## monoclinic CsKTiTeS₂ in C2/m
ML-r2SCAN+rVV10 results
mean atomic volume: 33.8 Å³ per atom

## Sc2Nb3C4 in C2/m
ML-r²SCAN results
mean atomic volume: 12.9 Å³ per atom

## monoclinic Sr₂LaBi₂Sb₄ in C2/m
ML-r2SCAN+rVV10 results
reflectance (λ = 650 nm): 46.3 %

## orthorhombic MgSrZn₁₀ in Pmmm
ML-r²SCAN results
vm: 2.67 km s⁻¹

## trigonal Mg₃Pt₄In₂Ga₂ in P-3m1
ML-r²SCAN results
energy of cohesion: 4.16 eV per atom

## orthorhombic USnMoO₈ in Pnma
ML-r²SCAN results
n: 1.98

## triclinic Sr₁₆W₇SeO₄₀ in P-1
ML-r2SCANh results
volumetric mass density: 6.49 g/cc

## orthorhombic Mg₄VGa₁₂Pd in Immm
ML-r²SCAN results
interband part of Im ε(ω) at a photon energy of 2 eV: 36.0